Learned estimates of DFT results

With ML-r²SCAN+rVV10, we obtain for amorphous Hf74Si17Cu9 oxide (remark: a learned potential made the glass) an average bond length of 2.049 Å.
Calculations on Hf–Al–Ta–Ba–O glass (13.7 at.% Hf, 9.9 at.% Al, 8.6 at.% Ta, 2.1 at.% Ba and 65.8 at.% O) with ML-r²SCAN+rVV10 (remark: a learned potential made the glass) yield an average bond length of 2.076 Å.
With ML-r²SCAN+rVV10, we obtain for SiSb glass (atomic ratio Si:Sb = 23:77) (remark: a learned potential made the glass) an average bond length of 2.750 Å.
Calculations on SiTeSe glass (atomic ratio Si:Te:Se = 12:46:42) with ML-r²SCAN+rVV10 (remark: a learned potential made the glass) yield an average bond length of 2.530 Å.
With ML-r²SCAN+rVV10, we obtain for Sn–Hf–In–O glass (19.9 at.% Sn, 8.6 at.% Hf, 5.8 at.% In and 65.7 at.% O) (remark: a learned potential made the glass) an average bond length of 2.094 Å.
With ML-r²SCAN+rVV10, we obtain for Al–La–Hf–Si–O–N glass (19.1 at.% Al, 11.3 at.% La, 5.1 at.% Hf, 3.5 at.% Si, 58 at.% O and 3.1 at.% N) (remark: a learned potential made the glass) an average bond length of 2.109 Å.
With ML-r²SCAN+rVV10, we obtain for amorphous Ba46Ta34Zr20 oxide (remark: a learned potential made the glass) an average bond length of 2.419 Å.
With ML-r2SCAN, we obtain for non-crystalline FeCo (atomic ratio Fe:Co = 77:23) (remark: a learned potential made the glass) an average bond length of 2.565 Å.
With ML-r2SCAN, we obtain for non-crystalline FeCoB (atomic ratio Fe:Co:B = 86:6:8) (remark: a learned potential made the glass) an average bond length of 2.539 Å.
Calculations on Hf–Si–O–N glass (19.6 at.% Hf, 18.8 at.% Si, 30.8 at.% O and 30.8 at.% N) with ML-r²SCAN+rVV10 (remark: a learned potential made the glass) yield an average bond length of 1.966 Å.
Calculations on WHfN glass (atomic ratio W:Hf:N = 67:6:27) with ML-r2SCAN (remark: a learned potential made the glass) yield an average bond length of 2.711 Å.
Calculations on Hf–P–Si–O glass (19.3 at.% Hf, 10.1 at.% P, 2.2 at.% Si and 68.4 at.% O) with ML-r²SCAN+rVV10 (remark: a learned potential made the glass) yield an average bond length of 1.940 Å.
With ML-r2SCAN, we obtain for non-crystalline CuTaP (atomic ratio Cu:Ta:P = 57:25:18) (remark: a learned potential made the glass) an average bond length of 2.649 Å.
With ML-r²SCAN+rVV10, we obtain for amorphous Ti76Bi17Ta7 oxide (remark: a learned potential made the glass) an average bond length of 2.027 Å.
Calculations on BNSH glass (atomic ratio B:N:S:H = 13:56:19:12, density 2.639 g/cm³) with ML-r²SCAN+rVV10 (remark: a learned potential made the glass) yield an average bond length of 1.594 Å.
Calculations on amorphous Ga13Se81S6 with ML-r²SCAN+rVV10 (remark: a learned potential made the glass) yield an average bond length of 2.372 Å.